1. Au4AgV (Pmmm, no. 47): ML-r2SCAN predicted band gap with SOC 0.00 eV
2. Pb3CaBaO8 (C2/c, no. 15): ML-HSE06 refractive index n 2.05
3. MoCuSb (I4/mmm): ML-r2SCAN minimum unscreened ħω_p over polarizations 2.26 eV
4. MoCa2TeO6 (Pbcn, no. 60): ML-r2SCAN+U and HSE06 birefringence Δn 0.120
5. Pt4Mo12V5Se42 (P2_1, no. 4): ML-r2SCAN+rVV10 vibrational free energy at 50 K 33.5 meV atom⁻¹
6. ScFe2NbC (P1, no. 1): ML-r2SCAN B/G 2.05
7. Ac5Sc3Zn (P4mm): ML-r2SCAN reflectance at the dip minimum 60.6 %
8. Ag2LiKTe2 (P-3m1, no. 164): ML-r2SCAN+rVV10 shifted to the HSE06 gap n(E ⊥ c) at 589 nm 2.93
9. AgPt3Pd12 (P4/mmm, no. 123): ML-r2SCAN ΔH_f (incl. SOC) -0.03 eV/atom
10. CoFe7In25La6 (P-4m2, no. 115): ML-r2SCAN saturation magnetization 0.005 T
11. OsTbSr2O6 (P2_1/c, no. 14): ML-r2SCAN and HSE06 lattice contribution to the permittivity ε_latt 14.4
12. Ru4GaLa2Ge3 (P4/n, no. 85): ML-r2SCAN interband contribution to ε_2 at 5 eV 8.48
13. GaZn2BaTe (Imm2, no. 44): ML-r2SCAN g(E_F) 0.285 per eV per atom
14. AuNb4C2S (P-6m2, no. 187): ML-r2SCAN ρ 9.1 g cm⁻³
15. SnPdSe3 (C2/m, no. 12), at T = 300 K: ML-r2SCAN+rVV10 lattice thermal conductivity at a grain size of 100 nm 3.88 W/m·K
16. Au15Zn3YLa2 (R-3m, no. 166): ML-r2SCAN elastic constant C12 104 GPa